Estimates for ideal, clean interfaces

tetragonal MoO2(001)/orthorhombic LiC(101) interface by ML-estimated r2SCAN+rVV10 (remark: this method failed a lab check: work of separation) => work of separation 1.08 J/m²
cubic YP(100)/tetragonal Hf2Si(001) interface by ML-estimated r2SCAN+rVV10 => work of separation 2.61 J/m²
fcc Al(100)/orthorhombic ScSi(001) interface by ML-estimated r2SCAN+rVV10 => work of separation 1.79 J/m²
orthorhombic YGe3(010)/hexagonal Ru(0001) interface by ML-estimated r2SCAN+rVV10 => work of separation 4.12 J/m²
cubic LuPd(111)/hexagonal Zr5Al3C(0001) interface by ML-estimated r2SCAN+rVV10 => work of separation 3.82 J/m²
tetragonal PdHg(110)/trigonal Te(10-10) interface by ML-estimated r2SCAN+rVV10 (remark: this method failed a lab check: work of separation) => work of separation 1.01 J/m²
Fm-3m LaSe(100) on P4/mmm NbRu(101) by ML-estimated r2SCAN+rVV10 => work of separation 1.97 J/m²
P-4m2 HgCdTe2(100) [zincblende (110)] on I-42d CuAlS2(110) by ML-estimated r2SCAN+rVV10 => work of separation 0.34 J/m²
tetragonal CoPt(001)/cubic MgS(100) interface by ML-estimated r2SCAN+rVV10 (remark: this method failed a lab check: work of separation) => work of separation 1.74 J/m²
CrB-type NiB(111)/tetragonal MgH2(100) interface by ML-estimated r2SCAN+rVV10 (remark: this method failed a lab check: work of separation) => work of separation 1.57 J/m²
tetragonal Nb5Te4(110)/orthorhombic HfSi2(010) interface by ML-estimated r2SCAN+rVV10 => work of separation 1.91 J/m²
tetragonal TiAlN2(001) [rock salt (100)]/rhombohedral MoB2(10-11) interface by ML-estimated r2SCAN+rVV10 => work of separation 3.19 J/m²